# Values estimated by a neural network for materials that may not exist (not first-principles results)

According to ML-r²SCAN+rVV10, Li3Zn4In2GaS10 [P1] has a net spin moment of 0.00 μ_B/atom.
At the ML-r²SCAN+rVV10 level, AgInGeSe4 [Pna2_1] shows a vibrational Helmholtz free energy at 200 K of -8 meV per atom.
According to ML-r2SCAN, AlCuAu [I4mm] has a σ_abs/V for a small spherical nanoparticle in water at λ = 400–700 nm of 16 μm²/μm³.
According to ML-r2SCAN, Sc3Ir2Ti [P4/mmm] has an interband ε2 at 1.5 eV of 27.
At the ML-r2SCAN level, CaGa2Se4 [Fddd] shows a vibrational Helmholtz free energy at 298 K of -32 meV per atom.
According to ML-r²SCAN+U, MoFe2(P2O7)F2 [Pmmn] (at 300 K) has a median free path of the heat carriers of 16 nm.
According to ML-r2SCAN, Ti2Cu7Si10Ge8W7 [P4/nmm] has a hyperbolic window width of 0.00 eV.
According to ML-r²SCAN+U, Ag2NiAsF6 [P-1] has a separation of the two highest valence bands in the VBM spin channel of 0.48 eV.